Crystal, Space group, Theory, Bulk modulus K [GPa]
monoclinic CeY₂Zr₂Sc₃S₈, Pm, ML-r²SCAN+rVV10, 105
monoclinic NaAl₂O₄, P2₁/m, ML-DFT-PBEsol, 98
rhombohedral CoGe(BO₃)₂, R3̄, ML-r²SCAN+U, 187
Pd7Re, Im-3m, ML-r²SCAN+rVV10, 214